# A fitted model's guesses for real and hypothetical materials (not calculations)

Calculations on a-Hf₀.₄₄Zr₀.₄₄Mg₀.₁₂Ox with ML-r²SCAN (remark: a learned potential made the glass) yield a DC dielectric constant of 21. Calculations on a-Sn–P–S (8 at.% Sn, 85 at.% P and 7 at.% S) with ML-r²SCAN (remark: a learned potential made the glass) yield a DC dielectric constant of 15. Calculations on amorphous titanium hafnium germanium oxide (Hf/(Ti+Hf+Ge) = 0.21, Ge/(Ti+Hf+Ge) = 0.13) with ML-r²SCAN (remark: a learned potential made the glass) yield a DC dielectric constant of 23. With ML-r²SCAN, we obtain for a-Zr₀.₅₆Hf₀.₃₁Nb₀.₁₃Ox (remark: a learned potential made the glass) a DC dielectric constant of 22. Calculations on a-Si₀.₅₉Bi₀.₄₁Ox with ML-r²SCAN (remark: a learned potential made the glass) yield a DC dielectric constant of 11. Calculations on amorphous zinc indium tin oxide (Zn₀.₄₂In₀.₃₃Sn₀.₂₅O₁.₄₁₅) with ML-r²SCAN (remark: a learned potential made the glass) yield a DC dielectric constant of 15. With ML-r²SCAN, we obtain for a-Bi₀.₄₃Al₀.₂Te₀.₂₁W₀.₁₆Ox (remark: a learned potential made the glass) a DC dielectric constant of 19. With ML-r²SCAN, we obtain for a-AlSiHfOx (Al:Si:Hf = 84:13:3) (remark: a learned potential made the glass) a DC dielectric constant of 8. With ML-r²SCAN, we obtain for a-Sn₀.₆₃Zn₀.₂₇Ge₀.₁Ox (remark: a learned potential made the glass) a DC dielectric constant of 14. With ML-r²SCAN, we obtain for a-Sc₀.₃₇Zr₀.₃₆Pb₀.₂₇Ox (remark: a learned potential made the glass) a DC dielectric constant of 23. Calculations on a-AlNbOx (Al:Nb = 78:22) with ML-r²SCAN (remark: a learned potential made the glass) yield a DC dielectric constant of 12. With ML-r²SCAN, we obtain for amorphous Hf62Ga38 oxide (remark: a learned potential made the glass) a DC dielectric constant of 16. With ML-r²SCAN, we obtain for amorphous Zr91Al9 oxynitride with 35% N (remark: a learned potential made the glass) a DC dielectric constant of 27. Calculations on a-Mo–O (92 at.% Mo and 8 at.% O, density 2.329 g/cm³) with ML-r²SCAN (remark: a learned potential made the glass) yield a DC dielectric constant of 17. With ML-r²SCAN, we obtain for a-Si-Mg-O-N (cation ratio Si:Mg = 69:31, N/(N+O) = 0.55) (remark: a learned potential made the glass) a DC dielectric constant of 9. Calculations on a-Hf-W-Zr-O-N (cation ratio Hf:W:Zr = 64:23:13, N/(N+O) = 0.23) with ML-r²SCAN (remark: a learned potential made the glass) yield a DC dielectric constant of 21. Calculations on a-Sn₀.₅₃Al₀.₂Ga₀.₁₇In₀.₁Ox with ML-r²SCAN (remark: a learned potential made the glass) yield a DC dielectric constant of 13. Calculations on amorphous Hf42Al32Zr24Y2 oxynitride with 46% N with ML-r²SCAN (remark: a learned potential made the glass) yield a DC dielectric constant of 21. With ML-r²SCAN, we obtain for a-Hf₀.₆₉Ga₀.₃₁Ox (remark: a learned potential made the glass) a DC dielectric constant of 17. Calculations on amorphous Ta83Zn12Si5 oxide with ML-r²SCAN (remark: a learned potential made the glass) yield a DC dielectric constant of 18. Calculations on a-In–As–Se (63 at.% In, 5 at.% As and 32 at.% Se) with ML-r²SCAN (remark: a learned potential made the glass) yield a DC dielectric constant of 29. Calculations on amorphous Nb56Al20La16Ta8 oxide with ML-r²SCAN (remark: a learned potential made the glass) yield a DC dielectric constant of 19. With ML-r²SCAN, we obtain for a-Nb–As–Sb–S (10 at.% Nb, 28 at.% As, 17 at.% Sb and 45 at.% S) (remark: a learned potential made the glass) a DC dielectric constant of 17. With ML-r²SCAN, we obtain for amorphous Si91Ta9 oxynitride with 45% N (remark: a learned potential made the glass) a DC dielectric constant of 7.0. With ML-r²SCAN, we obtain for a-Ge₀.₆₈Al₀.₁₄B₀.₁₃Mg₀.₀₅Ox (remark: a learned potential made the glass) a DC dielectric constant of 6.2. With ML-r²SCAN, we obtain for amorphous In64Mg36 oxide (remark: a learned potential made the glass) a DC dielectric constant of 14. With ML-r²SCAN, we obtain for a-Ag–Zn–Se (28 at.% Ag, 23 at.% Zn and 49 at.% Se) (remark: a learned potential made the glass) a DC dielectric constant of 16. With ML-r²SCAN, we obtain for a-Al₀.₄₅Nb₀.₃₁Ta₀.₂₄Ox (remark: a learned potential made the glass) a DC dielectric constant of 14. With ML-r²SCAN, we obtain for a-Zn₀.₇₅Ti₀.₂₅Ox (remark: a learned potential made the glass) a DC dielectric constant of 17. Calculations on a-Y–Al–Si (11 at.% Y, 4 at.% Al and 85 at.% Si, density 2.203 g/cm³) with ML-r²SCAN (remark: a learned potential made the glass) yield a DC dielectric constant of 17. With ML-r²SCAN, we obtain for a-La₀.₆₉Al₀.₂₆Hf₀.₀₅Ox (remark: a learned potential made the glass) a DC dielectric constant of 22. Calculations on a-Ga–Sb–Te–S (22 at.% Ga, 5 at.% Sb, 19 at.% Te and 54 at.% S) with ML-r²SCAN (remark: a learned potential made the glass) yield a DC dielectric constant of 17.